Crystal; Symmetry; System; Theory; Remark; Result
CaLaMg10; #47; -; ML-r2SCAN; -; formation energy -0.1 eV atom⁻¹
AuBr2; P-1; Au migration by the interstitial mechanism, charge: 1, path: the easiest; ML-r2SCAN+rVV10 on a learned potential's paths; -; migration barrier Em 0.4 eV
AlB4N4; #164; -; ML-r2SCAN; -; shear modulus of elasticity 113 GPa
ZnPtF6 (01-12)/MgGeP2 (110); -; -; ML-r2SCAN+rVV10 with HSE06 band edges; -; VBO (ZnPtF6 − MgGeP2) -2.6 eV
Hf2TaFe5B2; #127; -; ML-r2SCAN; -; Drude plasma energy ħΩ_p 2.0 eV
Rb3Nd2BiS6; #12; -; ML-r2SCAN+rVV10; -; me* 0.8 mₑ
SrTiAs8O15; #38; (011) slab; an ML model of the study of adsorption in HSE06 (starting from r2SCAN's structures); -; HSE06 adsorption energy of H 0.2 eV
CaBeB2O5; C2; -; ML-r2SCAN; -; static dielectric constant κ 8
Sr4CaAg; #123; -; ML-PBEsol; -; incompressibility 17 GPa
Ga2Si2O7; P21/c; Mn on Ga's site; ML-r2SCAN with HSE06 band edges; further charges may be stable; transition level ε(0/-) measured from the VBM 3.8 eV
HgBeS2; #115; S_i defect; ML-HSE06; further charges may be stable; transition level ε(+/0) measured from the VBM 0.6 eV
MgSm2PdO5; #127; -; ML-r2SCAN; -; optical permittivity ε_opt 5.1